Properties predicted by machine learning for materials that may not exist

With ML-r²SCAN, we obtain for CaGe on CdTe(001) an interface energy of -0.88 J/m².
Calculations on a (010) slab of Sc(SeO3)Cl [No. 62] (from the bulk band edges) with ML-r²SCAN yield an ionization energy of 7.99 eV.
Calculations on Cs4Rb3Cd3SnBr15 [P2] with ML-r2SCAN+rVV10 yield an estimated band gap of 2.40 eV.
With ML-DD-RSH-CAM, we obtain for a vacancy on the N sublattice in KAm(NH2)4 [No. 8] (remark: further charges may be stable) a transition level above valence band (+1/0) of 2.65 eV.